Estimated by a model fitted to DFT

Pm-3m LuPd(110) on P-3m1 AgScSe2(10-10) was studied in ML-predicted r2SCAN+rVV10 (remark: this method failed a lab check: work of separation), where its interface separation energy equals 1.89 J m⁻².
IrO2(110) covered by IrGe4(10-11) was studied in ML-predicted r2SCAN+rVV10, where its interface separation energy equals 2.18 J m⁻².